Surrogate-model predictions

Task: estimate the ML-estimated r2SCAN+rVV10 result for a film of PdTe(10-10) on AgAlO2(10-10) (remark: this method failed a lab check: work of separation).
Answer: work of separation (WoS) 0.45 J/m2

Task: estimate the ML-estimated r2SCAN+rVV10 result for a film of TiSe2(0001) on CsF(100) (remark: this method failed a lab check: work of separation).
Answer: work of separation (WoS) 0.24 J/m2